Surrogate-model predictions (not first-principles results).

ML-DFT-r2SCAN gives a (100)-oriented surface of Al12GdMnSe4Ta33 (Cmcm) a surface energy of 1.37 J/m².
ML-r²SCAN with HSE06 band edges predicts that Br_O in O12Pb4TiZr3 (P1) (in the growth that favours it most) (remark: further charges may be stable) has a formation energy with Fermi level in mid gap of 1.80 eV.
ML-r²SCAN+U+rVV10 predicts that a (21-30)-oriented surface of Br3CsNi (P63/mmc) (from the bulk band edges) has an ionization potential of 6.42 eV.
ML-DFT-r2SCAN gives Rh2Ta (Pnma) a predicted band gap of 0.00 eV.